Machine-learning estimates, not calculations

Cu3Au(111) on Ti-ended Ti2SnC(0001) (211 MAX structure) | estimated r2SCAN+rVV10 (remark: this method has passed no lab check, and failed one on pairs that react) | work of separation W_sep 4.1 J m⁻²
hexagonal TaB2(10-12) with a bcc Mo(100) overlayer | estimated r2SCAN+rVV10 | work of separation W_sep 5.8 J m⁻²
cubic PbSe(110) with a hexagonal MoSe2(0001) overlayer | estimated r2SCAN+rVV10 | work of separation W_sep 0.4 J m⁻²
Im-3m Ta(110) on I-42d CdSiAs2(110) | estimated r2SCAN+rVV10 (remark: this method failed a lab check: work of separation) | work of separation W_sep 2.9 J m⁻²
tetragonal Rb2HgO2(001) with a cubic GeTe(100) overlayer | estimated r2SCAN+rVV10 | work of separation W_sep 0.2 J m⁻²
B2 TbMg(110) with a hexagonal Ti2GaC(0001) overlayer | estimated r2SCAN+rVV10 | work of separation W_sep 2.8 J m⁻²
rhombohedral CrBr3(0001) with a hexagonal WS2(0001) overlayer | estimated r2SCAN+rVV10 | work of separation W_sep 0.2 J m⁻²
rhombohedral GeTe(11-20) with a MoSi2-type OsAl2(001) overlayer | estimated r2SCAN+rVV10 | work of separation W_sep 1.4 J m⁻²
tetragonal TaO2(100) with a tetragonal Ti2N(110) overlayer | estimated r2SCAN+rVV10 | work of separation W_sep 2.6 J m⁻²
hexagonal BN(0001) with a rhombohedral NaScO2(10-14) overlayer | estimated r2SCAN+rVV10 | work of separation W_sep 0.3 J m⁻²
I-4 ZnGa2S4(100) on R-3m CdCN2(01-12) | estimated r2SCAN+rVV10 | work of separation W_sep 0.4 J m⁻²
rhombohedral RbPrSe2(10-11) with a cubic HfC(100) overlayer | estimated r2SCAN+rVV10 (remark: this method failed a lab check: work of separation) | work of separation W_sep 0.4 J m⁻²
cubic TiW(100) [bcc (100)] with a hexagonal Be(0001) overlayer | estimated r2SCAN+rVV10 | work of separation W_sep 3.5 J m⁻²
cubic BaSnO3(110) with a cubic Li2Se(110) overlayer | estimated r2SCAN+rVV10 | work of separation W_sep 1.4 J m⁻²
orthorhombic antiperovskite Ba3GeO(010) with a tetragonal Sr4As2O(001) overlayer | estimated r2SCAN+rVV10 | work of separation W_sep 0.7 J m⁻²
R-3m Ca2PI(0001) on F-43m GaSb(110) | estimated r2SCAN+rVV10 | work of separation W_sep 0.2 J m⁻²